Values estimated by a neural network (not first-principles results)

crystal & symmetry & theory & remark & top zone-centre optical mode [1/cm] \\
\hline
Pr$_{2}$K$_{3}$Cs$_{3}$Sb$_{4}$O$_{12}$ & P2$_{1}$/c & ML-r²SCAN+U & without LO-TO splitting & 751 \\
TmAgS$_{2}$ & R$\bar{3}$m & ML-r²SCAN & without LO-TO splitting & 315 \\
Fe$_{2}$Ca$_{3}$O$_{7}$ & I4/mcm & ML-r²SCAN+U & without LO-TO splitting & 644 \\
BaLi$_{2}$GeSe$_{3}$S & Cm & ML-r²SCAN+rVV10 & without LO-TO splitting & 397 \\
GaLuN$_{2}$ & P3$_{1}$21 & ML-r²SCAN & without LO-TO splitting & 761 \\
ZrBaAgF$_{7}$ & Pnma & ML-r²SCAN & without LO-TO splitting & 551 \\
WBa$_{2}$O$_{5}$ & Pnma & ML-HSE & without LO-TO splitting & 886 \\
CaGeSe$_{2}$ & P2$_{1}$/m & ML-r²SCAN & without LO-TO splitting & 235 \\
Cr$_{3}$PO$_{4}$ & P$\bar{3}$m1 & ML-r²SCAN & without LO-TO splitting & 776 \\
FeMnNaO$_{4}$ & Imma & ML-r²SCAN+U & without LO-TO splitting & 670 \\
Zn$_{3}$AcCa$_{3}$N$_{5}$ & P6$_{3}$/mmc & ML-r²SCAN & without LO-TO splitting & 596 \\
TaBeZnN3 & Cc & ML-r²SCAN & without LO-TO splitting & 886 \\